Estimates, from a fitted model

Columns: ML-estimated band-gap energy [electronvolts]; ML-estimated Debye temperature [kelvin]; ML-estimated thermal conductivity [W/(m K)]; ML-estimated volume per atom [Å³]
Ca2H2WO6, 4.4 354 2.07 12.5
K2PdI1.2Br2.8, 1.5 136 0.89 36
BLi2RbS3, 3.9 243 1.27 22
Ag1 Cd2 In1 Se4, 1.1 176 1.49 28
S3 Se7 Si2 Tb4, 2.0 250 1.03 23
As2 Fe1 Li1 O7, 2.5 458 4.21 11.9
Cl5 Cs2 Er1, 6.9 151 0.72 34
Ir1 Sb1 Te1 [P21/c], 0.62 301 8.2 22
Cs0.3I3K0.7Ni, 1.5 119 0.61 35
Na2MgSiSe4, 3.3 234 0.98 24
Mg2Sn0.8Ge0.2Se4, 1.8 243 1.22 25
C9H4N2SeAs, 2.3 227 2.47 13.1
FeSb1.2Y2.8S7, 1.0 292 1.17 22
Al1 Ca2 H7, 3.9 600 4.93 10.3
Zn2NCl0.2Br0.8 [Pna21], 3.1 296 3.34 18.0
Mn1 Na2 Se6 Si2, 2.3 197 1.17 26
Na1 Nd1 S3, 2.4 257 1.09 23
Mn2Sb3Br, 0.9 197 3.89 26
Cd3 Na2 S8 Sn2, 2.5 205 1.28 25
Cd0.1Co0.9Cl2, 3.8 208 2.18 22
Eu1 Na2 Se4 Sn1, 2.0 185 1.01 28
Mg0.9Zn0.1S, 4.8 498 3.13 17.7
Co1 Mn1 O8 S3 [P63mc], 3.8 354 2.30 13.5
Mg3(Ge25C4)2, 0.8 371 6.2 20